Neither calculated nor measured, every value below is a machine-learned model's estimate of what the named method would find. Some random noise has been added.

In the case of the NiSi/SiGe(001) interface with Sn on the Si sublattice (remark: an idealized interface), the dopant segregation energy (best interface site relative to the semiconductor interior, negative if the interface is preferred) from ML-predicted r2SCAN is about -0.8 eV.
The dopant segregation energy (best interface site relative to the semiconductor interior, negative if the interface is preferred) for Te at a site normally held by Si placed at the amorphous TaYO4-on-Si(001) interface (remark: an idealized interface; a learned potential made the glass), according to ML-predicted r2SCAN, is about -1.43 eV.
Using ML-predicted r2SCAN, we find that the work of separation after relaxation for In(101)/MnP-type NiSi(011) with 12.1 atoms/nm² of Cr between film and substrate (remark: not checked against measurements) is 2.5 J/m².
In the ML-predicted r2SCAN+rVV10 description of SrF2(111) (fluorite structure) coated with Sb(0001), with 4.6 atoms/nm² of C at the boundary (remark: this method failed a lab check: a work of adhesion's change between two substrates), the separation energy per unit area (after relaxation, impurity kept on the side that minimizes the energy) is 0.2 J/m2.
The ML-predicted r2SCAN result for the dopant segregation energy of B on the Si sublattice at the plane of contact between Ti3Pt5 (relaxed from COD 1522192) and Si(110) (remark: an idealized interface) is about -0.44 eV.
With the ML-predicted r2SCAN functional, the segregation energy (final minus initial energy as the dopant leaves the semiconductor interior for the best interface site) for a single Zr interstitial at the buried interface of V3Si-covered Si(110) (remark: an idealized interface) works out to -2.1 eV.
The ML-predicted HSE06 prediction for the neutral-pair binding energy of a single Si vacancy as a nearest neighbour of W substituting for Si in SiGe is 2.15 eV.
We report the ML-predicted HSE06 total neutral-cluster binding energy for a dopant-vacancy complex of composition Sb2MgV in Si as 5.6 eV.
For an added vanadium atom on top of the layer next to an adsorbed Cr atom in monolayer WSe2, ML-predicted HSE06 gives the pairing energy (isolated neutral defects minus neutral pair, positive if bound) as about 2.39 eV.
